Neural-network predictions (not simulated directly)

BaTe4O9 [C2/c, No. 15], vacant barium site, in the growth that favours it most; ML-r2SCAN with HSE06 band edges (remark: further charges may be stable); formation energy with the Fermi level at midgap: 0.82 eV
Al0.1875In0.8125P/Al0.625Ga0.375As0.625Sb0.375 heterojunction, (001) orientation, at the in-plane lattice constant of In0.625Al0.375As; ML-HSE06 with spin–orbit coupling (remark: this method failed a lab check); ΔEc (Al0.625Ga0.375As0.625Sb0.375 relative to In0.8125Al0.1875P): 0.41 eV
La3In2Ge [P-3m1]; ML-r2SCAN; formation energy from the elements: -0.68 eV/atom
Au3Bi4 [C2/m, No. 12], pair of Au_Bi and Bi_Au antisite defects, charge: 0; ML-r2SCAN; E_f (close antisite pair): 0.94 eV
CuAg2Pt [Imm2], (010) surface; ML-r2SCAN+rVV10; work function: 4.67 eV
a-SiO2/(Lu,Ti)Ox/a-HfO2 (Lu:Ti = 75:25 in the interlayer); ML-r2SCAN (remark: a learned potential made the glass; this method failed a lab check; the HfO2 is largely crystalline); Vt shift: -0.150 V
Al0.25In0.75P/In0.4375Al0.5625As0.625P0.375 heterojunction, (110) orientation, at the in-plane lattice constant of In0.875Al0.125P; ML-HSE06 with spin–orbit coupling (remark: this method failed a lab check); ΔEc (In0.4375Al0.5625As0.625P0.375 relative to In0.75Al0.25P): 0.14 eV
cubic InAs (111)A/ZnSnN2 (010) [Pna2_1] interface; ML-r2SCAN+rVV10 (remark: this method failed a lab check); separation work: 1.56 J m-2
Li3Al2AsS2Br2 [I-4m2]; ML-r2SCAN; high-frequency dielectric constant ε∞ (r2SCAN): 3.94
zinc metastannate [R-3, No. 148], at 300 K; ML-r2SCAN+U; κL (isotopically pure): 7.1 W/m-K
BaTiO3/Bi0.5Y0.5ScO3 heterojunction, (001) orientation, at the in-plane lattice constant of BaTiO3; an ML model of a dielectric-dependent hybrid with spin–orbit coupling (remark: this method failed a lab check); ΔEc (Y0.5Bi0.5ScO3 relative to BaTiO3): 1.71 eV
Ba0.5Pb0.5Hf0.5Ti0.5O3/PbTiO3 heterojunction, (001) orientation, at the in-plane lattice constant of SrTiO3; an ML model of a dielectric-dependent hybrid with spin–orbit coupling (remark: this method failed a lab check); ΔEc (PbTiO3 relative to Ba0.5Pb0.5Hf0.5Ti0.5O3): -0.68 eV
Ta2Ge3Te9Pd3Au(031) surface [Imma, No. 74]; ML-r2SCAN+rVV10; surface formation energy: 0.51 J m-2
Fm-3m CdF2(110) on P63mc CdS(0001)A; ML-r2SCAN+rVV10 (remark: this method failed a lab check); separation work: 0.84 J m-2
amorphous Sn47Ca21Na21Zr11 oxide; ML-r2SCAN (remark: a learned potential made the glass); static dielectric constant ε0: 13.8
Fm-3m Au(111) on Pm-3m NdHg(100); ML-r2SCAN+rVV10 (remark: this method failed a lab check); separation work: 3.14 J m-2
TiAl(101) on BeO(10−10) (wurtzite structure); ML-r2SCAN+rVV10 (remark: this method failed a lab check); ideal work of separation (W_sep): 0.81 J m-2
RbZn3AlS5 [P1, No. 1], rubidium-on-zinc antisite; ML-HSE06 (remark: further charges may be stable); (0/-1) thermodynamic transition level above the valence band edge: 0.80 eV
amorphous Ge0.8Si0.2O1.22N0.52 on GaN; ML-r2SCAN with hybrid band edges (remark: a learned potential made the glass; this method failed a lab check); electron barrier height: 1.07 eV
Al0.9375Ga0.0625As0.3125Sb0.6875/In0.75Al0.25As0.75Sb0.25 heterojunction, (001) orientation, at the in-plane lattice constant of AlSb; ML-HSE06 with spin–orbit coupling (remark: this method failed a lab check); ΔEc (In0.75Al0.25As0.75Sb0.25 relative to Al0.9375Ga0.0625As0.3125Sb0.6875): -0.81 eV
monolayer BiOCl on Re(0001); ML-r2SCAN+rVV10 with HSE06 band edges (remark: this method failed a lab check); Schottky barrier to the conduction band: -0.35 eV
titanium aluminum zinc indium oxide glass (Al/(Ti+Al+Zn+In) = 0.18, Zn/(Ti+Al+Zn+In) = 0.11, In/(Ti+Al+Zn+In) = 0.07); ML-r2SCAN+rVV10 (remark: a learned potential made the glass); E_form: -3.07 eV/atom
AlBa4AuGe2 [I4/mcm]; ML-r2SCAN; formation energy from the elements: -0.63 eV/atom
K3TlTiO2F4 [Cm, No. 8]; ML-DD-r2SCANH with spin-orbit coupling; estimated energy band gap: 5.21 eV